Surrogate-model predictions

With surrogate HSE06, we obtain for a nitrogen vacancy paired with a missing nitrogen atom in hexagonal GaN a binding energy for all-neutral constituents of 1.07 eV.
With estimated HSE06, we obtain for As(Al) diffusing via V(Al) [-1] in Al2O3 [R-3c] (corundum) a kinetic barrier to long-range diffusion of 2.61 eV.